Rough figures, taken from calculations and perturbed at random.

The approximate HSE result for the metastable trap level Et − Ev (-/2-) of the Al-Al pair (Al_Hf–Al_Hf) in monoclinic hafnia is about 1.86 eV.
The metastable trap level Et − Ev (0/-) that approximate HSE assigns to Ga on Sn's site next to Na on Sn's site in alpha-SnO (P4/nmm) is about 0.24 eV.
Note on the H-Mg pair (Hᵢ–Mg_Al) in theta-aluminum oxide: metastable trap level Et − Ev (0/-) with approximate HSE is about 6.47 eV.
At the approximate HSE level, the metastable trap level Et − Ev (-/2-) for the Y-Ga pair (Y_Zr–Ga_Zr) in monoclinic zirconium dioxide is about 0.86 eV.
Turning to the H-Zr pair (Hᵢ–Zr_Al) in α-aluminum oxide (R3̄c, rhombohedral), the approximate HSE metastable trap level Et − Ev (+/0) amounts to about 3.10 eV.
For P on Si's site next to Y on Hf's site in HfSiO4 (I41/amd) (remark: some electrons of P_Si–Y_Hf(-4) may be the host's own; P_Si–Y_Hf(-4) may not be converged), the metastable trap level Et − Ev (3-/4-) at the approximate r²SCAN level of theory is about 5.3 eV.
If approximate HSE is used for F on O's site next to Si on Ge's site in α-quartz GeO2 (P3121), the resulting metastable trap level Et − Ev (+/0) is about 4.14 eV.
For a system consisting of the N-F pair (Nᵢ–F_O) in m-hafnia (remark: F_O–N_i(-2) can rearrange into a lower defect; F_O–N_i can rearrange into a lower defect), the approximate HSE metastable trap level Et − Ev (-/2-) is 2.1 eV.
For the Ge-F pair (Ge_La–F_O) in A-lanthana, the approximate r²SCAN metastable trap level Et − Ev (2+/+) is 3.22 eV.
The approximate r²SCAN result for the metastable trap level Et − Ev (2+/+) of the Ge-F pair (Ge_La–F_O) in hexagonal lanthana (P3̄m1, trigonal) is about 3.8 eV.
The value we adopt for the approximate r²SCAN metastable trap level Et − Ev (4+/3+) of the N-Mg pair (N_O–Mg_Zr) in monoclinic zirconium dioxide is about -0.58 eV.
